| crystal | symmetry | functional | result |
|---|---|---|---|
| LaSc4Al7Ag2Ru | No. 65 | ML-r²SCAN | reflectivity for light of wavelength 650 nm 56.0 % |
| SnS3O10 | No. 60 | ML-r²SCAN | average sound speed v_avg 2.46 km s⁻¹ |